Output of a DFT surrogate for real and hypothetical materials

Formula, Space group, Case, Method, Surface formation energy [J/m²]
tetragonal KCsTe, P4/nmm, (110) surface plane, ML-r2SCAN+rVV10, 0.24
tetragonal NiMn6Ta, P4/mmm, (111) surface plane, ML-r2SCAN meta-GGA, 2.05
AgHg2InTe4, I-42m, (102) surface, ML-r2SCAN+rVV10, 0.32
W3Re2B4C3, P3m1, (10-10) surface, ML-r2SCAN meta-GGA, 3.58
rhombohedral AlCsCl3, R-3m, (20-25) surface plane, ML-r2SCAN meta-GGA, 0.09
hexagonal Hf3SiN2, P6_3/mmc, (10-10) surface plane, ML-r2SCAN meta-GGA, 1.67
orthorhombic ordered Sr0.5Ca0.5Si, Pmc2_1, (100) surface plane, ML-r2SCAN meta-GGA, 0.80
hexagonal Al2SrP2, P6_3/mmc, (10-12) surface plane, ML-r2SCAN meta-GGA, 0.89
orthorhombic Pd2Ta, Immm, (110) surface plane, ML-r2SCAN meta-GGA, 2.04
tetragonal Ba2OSe, P4/nmm, (001) surface plane, ML-r2SCAN meta-GGA, 0.25
cubic AlFeNiTi, F-43m, (210) surface plane, ML-r2SCAN meta-GGA, 2.59
orthorhombic Eu2GaO3, Immm, (010) surface plane, ML-r2SCAN+rVV10, 0.99
TaFe5C, P4/mmm, (221) surface, ML-r2SCAN meta-GGA, 2.44
Be2MgAl2GeO8, Pmc21, (100) surface, ML-r2SCAN+U, 1.69
triclinic AlInMgO4, P-1, (-112) surface plane, ML-r2SCAN meta-GGA, 1.26
Hf3Sc9Ta6Nb2Mo16, P-3m1, (11-22) surface, ML-r2SCAN meta-GGA, 2.29
Hg2CdGeTe2S2, C2, (100) surface, ML-r2SCAN+rVV10, 0.33
rhombohedral Zr4SiC3, R-3m, (0001) surface plane, ML-r2SCAN meta-GGA, 2.38
BaHgSnS4, Pm, (10-1) surface, ML-r2SCAN+rVV10, 0.44
tetragonal AlTa15Hf2C9, I-4, (100) surface plane, ML-r2SCAN meta-GGA, 2.90
monoclinic RhAgO2, P2_1/c, (110) surface plane, ML-r2SCAN meta-GGA, 1.26
orthorhombic Mo3Ge5, Amm2, (010) surface plane, ML-r2SCAN meta-GGA, 1.57
monoclinic ScSm3N4, P2/c, (010) surface plane, ML-r2SCAN meta-GGA, 1.17
monoclinic InTl3S3, P2_1/m, (001) surface plane, ML-r2SCAN meta-GGA, 0.10